Estimated by a model fitted to DFT

{"compound": "R-3m Ti8C5(0001) on Pm-3m NdHg(110)", "method": "ML-predicted r2SCAN+rVV10", "work of separation [J/m²]": 2.93}
{"compound": "NaHF2(01-12)/BaPbO3(121)", "method": "ML-predicted r2SCAN+rVV10", "work of separation [J/m²]": 0.71}
{"compound": "TiC(100)/Rb3AuO(110)", "method": "ML-predicted r2SCAN+rVV10", "remark": "this method failed a lab check: work of separation", "work of separation [J/m²]": 0.36}
{"compound": "Hf2S(0001)/RhSi(111)", "method": "ML-predicted r2SCAN+rVV10", "work of separation [J/m²]": 5.13}
{"compound": "Cu2SnTe3(010)/Nb3Si2(110)", "method": "ML-predicted r2SCAN+rVV10", "work of separation [J/m²]": 2.41}
{"compound": "Rh(110)/CuBSe2(101)", "method": "ML-predicted r2SCAN+rVV10", "remark": "this method failed a lab check: work of separation", "work of separation [J/m²]": 2.58}
{"compound": "BaS3(001)/HfGeO4(001)", "method": "ML-predicted r2SCAN+rVV10", "work of separation [J/m²]": 0.59}
{"compound": "V3B2(100)/ZnSiAs2(101)", "method": "ML-predicted r2SCAN+rVV10", "remark": "this method failed a lab check: work of separation", "work of separation [J/m²]": 2.68}
{"compound": "LaZn5(10-10)/RbNdS2(0001)", "method": "ML-predicted r2SCAN+rVV10", "remark": "this method failed a lab check: work of separation", "work of separation [J/m²]": 0.38}
{"compound": "Ta(110)/PbO(100)", "method": "ML-predicted r2SCAN+rVV10", "remark": "this method failed a lab check: work of separation", "work of separation [J/m²]": 0.84}
{"compound": "Al(001)/Sc2Si2O7(110)", "method": "ML-predicted r2SCAN+rVV10", "remark": "this method failed a lab check: a work of adhesion's change between two substrates", "work of separation [J/m²]": 0.65}
{"compound": "Mo2C(010)/Ir3Si(101)", "method": "ML-predicted r2SCAN+rVV10", "work of separation [J/m²]": 4.97}
{"compound": "CuZn(110)/CaSnO3(001)", "method": "ML-predicted r2SCAN+rVV10", "remark": "this method failed a lab check: a work of adhesion's change between two substrates", "work of separation [J/m²]": 1.22}
{"compound": "SrAg5(11-21)/Pt(111)", "method": "ML-predicted r2SCAN+rVV10", "work of separation [J/m²]": 2.99}
{"compound": "NdSb(100)/trigonal SiO2(01-11)", "method": "ML-predicted r2SCAN+rVV10", "remark": "this method failed a lab check: work of separation", "work of separation [J/m²]": 1.36}
{"compound": "NbIr(100)/Sr2NBr(0001)", "method": "ML-predicted r2SCAN+rVV10", "remark": "this method failed a lab check: work of separation", "work of separation [J/m²]": 0.79}